Estimates from a network trained on simulations for possibly hypothetical materials

Compound & Symmetry & System & Theory & Remark & Result \\
\hline
Cu3Au(111) on MgB-ended MgB2(10−14) (aluminium diboride structure) & - & - & ML-r2SCAN+rVV10 & this method failed a lab check & work of separation 2.5 J m⁻² \\
amorphous Te$_{20.4}$Hf$_{18.1}$O$_{30.8}$N$_{30.8}$ & - & - & ML-DFT-r2SCAN & a learned potential made the glass & low-frequency dielectric constant 22 \\
Sc3GaO & Cmcm & - & ML-DFT-r2SCAN & - & K$_{0}$ 108 GPa \\
Au & #225 & single yttrium impurity atom & ML-DFT-r2SCAN & - & heat of solution with respect to the pure elemental solute -2.7 eV \\
MgRh9Sn2 & Cm & - & ML-DFT-r2SCAN & - & enthalpy of formation -0.2 eV/atom \\
Rb$_{4}$Ti$_{3}$AsBrF$_{18}$ & #2 & - & ML-DFT-r2SCAN & - & electron effective mass 43 m_e \\
PdIn$_{6}$Sb$_{2}$ & #189 & - & ML-r2SCAN+rVV10 & - & enthalpy of formation -0.1 eV/atom \\
BiGaO$_{3}$ & #25 & - & ML-DFT-HSE06 & - & estimated VBM–CBM gap 3.3 eV \\
NiGe$_{2}$O$_{5}$ & #14 & - & ML-DFT-HSE06 & - & estimated VBM–CBM gap 3.6 eV \\
Ga$_{2}$O$_{3}$ & #167 & $\mathrm{Mg_{Ga}}$ & ML-DD-RSH-CAM & further charges may be stable & (+1/0) CTL above the VBM 1.2 eV \\
LaZnSb & P21/m & - & ML-r2SCAN+rVV10 & - & estimated VBM–CBM gap 0.0 eV \\
Hf in W at 700 K & - & - & ML-DFT-r2SCAN & - & segregation free energy at grain boundaries (ΔF$_{seg}$) -0.6 eV \\